Estimated by a model fitted to DFT

estimated r2SCAN+rVV10 predicts that Ni(001) on scheelite-type BaWO4(001) (remark: this method failed a lab check: a work of adhesion's change between two substrates) has an interfacial cleavage energy of 1 J m-2.

estimated r2SCAN+rVV10 predicts that tetragonal CuAl2(101) on top of orthorhombic Ru2Si(100) has a work of separation (WoS) of 4.59 J m-2.

estimated r2SCAN+rVV10 predicts that cubic LaTe(100) on top of cubic Sc4C3(100) (remark: this method failed a lab check: work of separation) has a work of separation (WoS) of 1.24 J m-2.

estimated r2SCAN+rVV10 predicts that Pm-3m Ti3AlC(100) on Pm-3m YB6(111) has a work of separation (WoS) of 2.89 J m-2.

estimated r2SCAN+rVV10 predicts that FeB-type ZrGe(001) on top of orthorhombic Pt3Ge2(101) has a work of separation (WoS) of 2.24 J m-2.

estimated r2SCAN+rVV10 gives cubic NbC(100) on top of delafossite PtCoO2(11-20) a work of separation (WoS) of 2.07 J m-2.

estimated r2SCAN+rVV10 gives monoclinic Pt5Se4(001) on top of hexagonal WC(10-10) a work of separation (WoS) of 1.68 J m-2.

estimated r2SCAN+rVV10 gives orthorhombic Ag3Sn(100) on top of δ-ZnCl2(100) (remark: this method failed a lab check: work of separation) a work of separation (WoS) of 0.62 J m-2.

estimated r2SCAN+rVV10 gives Pnma SrRuO3(010) on Cmcm ZrGe2(010) a work of separation (WoS) of 4.79 J m-2.

estimated r2SCAN+rVV10 gives orthorhombic Nb2C(100) on top of hexagonal Ti(10-11) a work of separation (WoS) of 4.37 J m-2.

estimated r2SCAN+rVV10 gives hexagonal NiSb(10-10) on top of hexagonal Sm(0001) a work of separation (WoS) of 2.51 J m-2.

estimated r2SCAN+rVV10 predicts that tetragonal Co2B(211) on top of tetragonal CuGaSe2(110) (remark: this method failed a lab check: work of separation) has a work of separation (WoS) of 1.78 J m-2.

estimated r2SCAN+rVV10 predicts that tetragonal CoPt(100) on top of anti-Ruddlesden-Popper Ca4P2O(001) (remark: this method failed a lab check: work of separation) has a work of separation (WoS) of 1.86 J m-2.

estimated r2SCAN+rVV10 gives I4/mmm Mn3Ga(001) on Ibam SiS2(110) (remark: this method failed a lab check: work of separation) a work of separation (WoS) of 1.19 J m-2.

estimated r2SCAN+rVV10 predicts that Ag(001) on B-terminated aluminium diboride-type YB2(0001) (remark: this method has passed no lab check, and failed one on pairs that react) has an interfacial cleavage energy of 3.07 J m-2.

estimated r2SCAN+rVV10 gives hexagonal FeSn(20-21) on top of orthorhombic SrCO3(101) (remark: this method failed a lab check: work of separation) a work of separation (WoS) of 0.66 J m-2.